Surrogate-model predictions

Compound	Space group	System	Theory	Result
monoclinic HfO2	P21/c	single Co interstitial and the Sr-on-Hf substitution side by side	ML-estimated HSE06	defect-pair binding energy for Sr_Hf(-2) + Co_i(+2) → Sr_Hf–Co_i(0) 1.3 eV
3C-SiC	-	Be_Si-Cl_C complex	ML-HSE06	binding energy (Fermi level at mid-gap) 4.3 eV
m-ZrO2	-	Be on Zr's site next to Si on O's site	ML-predicted HSE06	complex binding energy, Be_Zr(-2) + Si_O(+4) → Be_Zr–Si_O(+2) 4.63 eV
θ-Al2O3	-	substitutional Mn on the Al site with the Ag-on-Al substitution as its nearest neighbour	ML-HSE06	stabilization energy of the pair in Ag_Al(-1) + Mn_Al(+1) → Ag_Al–Mn_Al(0) 0.94 eV
Si	Fd-3m	Ti_Si + V_Si complex with charge -2, diamond-cubic	ML-r2SCAN	energy barrier for diffusion (excluding formation) 1.75 eV
β-Si3N4	-	O atom at an interstitial site beside a Se_N substitution	ML-predicted HSE06	binding energy for Se_N(+1) + O_i(-2) → Se_N–O_i(-1) 2.01 eV
wurtzite GaN	-	Be at a site normally held by Ga and the Si-on-N substitution on neighbouring sites	ML-estimated HSE06	energy gain upon Be_Ga(-1) + Si_N(+3) → Be_Ga–Si_N(+2) 3.05 eV
bixbyite In2O3	-	nearest-neighbour pair of the H interstitial and one Cl atom in place of a host O atom	surrogate HSE06	stabilization energy of the pair in Cl_O(+1) + H_i(+1) → Cl_O–H_i(+2) -0.31 eV
alpha-quartz SiO2	-	interstitial Li next to interstitial Na	ML-HSE06	binding energy for E_F pinned at mid-gap -1.1 eV
β-Ga2O3	C2/m	substitutional Re on the Ga site and the Be_Ga substitutional defect side by side	surrogate HSE06	binding energy when E_F lies at mid-gap 0.96 eV